Calculated results with some random noise added

compound  symmetry  case  method  remark  result
3C-SiC  F-43m  N in place of one C atom paired with a vacant Si site  approximate HSE06  v_Si can rearrange into a lower defect  complex binding energy, N_C(+1) + v_Si(0) → N_C–v_Si(+1) 0.68 eV
zircon, ZrSiO4  -  nearest-neighbour pair of the V_O defect and the Al-on-Si substitution  approximate HSE06  -  fixed-charge binding energy for Al_Si(-1) + v_O(-1) → Al_Si–v_O(-2) -0.58 eV
GaSb  -  Zn atom at an interstitial site in the 0 charge state, zinc-blende  approximate HSE06  At the lowest form or the saddle a carrier is only weakly bound, and spreads over much of the supercell  diffusion barrier (in all three dimensions) 1.83 eV
HfZrO4  Pc  Mg_Hf substitutional defect immediately neighbouring La substituting for Hf, an ordered alloy  approximate HSE06  the host may rearrange around Mg_Hf(0)  neutral complex dissociation energy 1.46 eV
CaF2  Fm-3m  In hopping via vacancies, fluorite-type, on Ca's site, paired with a vacancy of Ca, charge -1  approximate HSE06  -  migration energy (in all three dimensions) 2.39 eV
w-AlN  -  first-neighbour pair formed by substitutional Ge on the Al site and Ca on the Al sublattice  approximate HSE06  -  binding energy (positive if they attract) (Ca_Al(+1) + Ge_Al(+1) → Ca_Al–Ge_Al(+2)) -0.41 eV
diamond  -  nearest-neighbour configuration of interstitial C and one C atom in an interstitial position  approximate HSE06  -  binding energy (positive if they attract) (C_i(0) + C_i(0) → C_i–C_i(0)) 6.88 eV
zinc-blende SiGe  F-43m  vacancy of Si next to interstitial H, an ordered alloy  approximate HSE06  -  reaction energy gain for v_Si(-1) + H_i(+1) → v_Si–H_i(0) 2.17 eV
monoclinic HfO2  -  complex of carbon at an oxygen site and a hydrogen interstitial  approximate HSE06  -  (+3/+1) level measured from the valence band maximum 2.6 eV
TiN  Fm-3m  Ag migration by the vacancy mechanism, rock-salt, on Ti's site, paired with a vacancy of Ti  approximate r2SCAN  -  migration enthalpy (in all three dimensions) 3.35 eV
zinc-blende GaAs  -  Te occupying one As site directly beside O at a site normally held by As  approximate HSE06  the host may rearrange around O_As–Te_As(0)  (+2/0) level measured from the valence band maximum 0.63 eV
ZnO  P63mc  Ag migration by the interstitial mechanism, wurtzite, charge +1  approximate r2SCAN  -  long-range migration barrier (within the (0 0 1) plane) 0.33 eV
wurtzite GaN  -  Ge on the Ga sublattice next to C on the Ga sublattice  approximate HSE06  at or just beyond a band edge in HSE06  transition level above valence band (+1/0) 3.39 eV
Si2N2O  Cmc21  interstitial Ar diffusion, orthorhombic, charge 0  approximate HSE06  -  kinetic barrier to long-range diffusion (along [0 0 1]) 0.75 eV
cuprite Cu2O  -  He in interstitial configuration in the 0 charge state  approximate HSE06  -  migration barrier (in all three dimensions) 0.07 eV
diamond-cubic Ge  Fd-3m  C in place of one Ge atom beside substitutional Bi on the Ge sublattice  approximate HSE06  -  transition level above valence band (0/-1) 0.69 eV
YOF  -  P atom at an interstitial site [-1], rhombohedral  approximate r2SCAN  -  migration barrier (in all three dimensions) 1.28 eV
MgO  Fm-3m  mobile interstitial Pd carrying total charge +2, rock-salt  approximate HSE06  -  hopping barrier for long-range diffusion (in all three dimensions) 1.4 eV
ZnTe  -  0 state of mobile interstitial Sn, zinc-blende  approximate HSE06  -  energy barrier for diffusion (excluding formation) (in all three dimensions) 0.2 eV
BAs  -  N_i with charge -1, zinc-blende  approximate HSE06  -  migration energy (in all three dimensions) 1.56 eV
Ag  Fm-3m  gallium migration by the vacancy mechanism, fcc, on Ag's site, paired with a vacancy of Ag  approximate r2SCAN  -  rate-limiting migration barrier (in all three dimensions) 0.27 eV
α-quartz SiO2  -  one B atom in place of a host Si atom in the first coordination shell of Li at an interstitial site  approximate HSE06  -  binding energy (positive if they attract) (between neutral defects) 7.37 eV
zinc-blende InP  F-43m  substitutional Si on the In sublattice paired with Sn at an In site  approximate HSE06  -  energy gain upon Si_In(+1) + Sn_In(+1) → Si_In–Sn_In(+2) -0.84 eV
diamond cubic Si  Fd-3m  P occupying one Si site and an extra O atom between lattice sites side by side  approximate HSE06  -  binding energy at E_F = mid-gap 0.09 eV
monoclinic ZrO2  -  complex of an O vacancy and a vacancy on the Zr site  approximate HSE06  the host may rearrange around v_O–v_Zr(0)  transition level above valence band (0/-2) 1.29 eV
hexagonal La2O3  -  complex of nitrogen in place of one oxygen atom and an yttrium atom occupying a lanthanum site  approximate HSE06  the host may rearrange around N_O–Y_La(+3); the host may rearrange around N_O(+3); N_O(+3) may not be converged  pair binding energy at total charge +3 0.85 eV
Pt  Fm-3m  niobium hopping via vacancies, fcc, on Pt's site, paired with a vacancy of Pt  approximate r2SCAN  The lowest form has the vacancy as far from the guest as the definition allows, so they may repel, and be kept together only by the definition  rate-limiting migration barrier (in all three dimensions) 2.3 eV
cubic Sc2O3  -  vacancy on the O site next to a vacancy on the Sc site  approximate HSE06  the host may rearrange around v_O–v_Sc(+2)  +2/-1 level, VBM-referenced 1.47 eV
zinc-blende CdTe  -  complex of gallium in place of one cadmium atom and gallium substituting for cadmium  approximate HSE06  -  binding energy associated with Ga_Cd(+1) + Ga_Cd(+1) → Ga_Cd–Ga_Cd(+2) -0.42 eV
rutile GeO2  P42/mnm  Al_Ge-V_O complex  approximate HSE06  -  thermodynamic charge transition level (+1/-1) from the valence band 2.98 eV
β-Ga2O3  -  zinc on the gallium site next to a Ga_i interstitial  approximate HSE06  -  binding energy evaluated at the host's own trapped hole's level 1.3 eV
YF3  -  W(i) carrying total charge +2, orthorhombic, unpaired electrons: 2  approximate r2SCAN  -  migration enthalpy (along [0 1 0]) 2.07 eV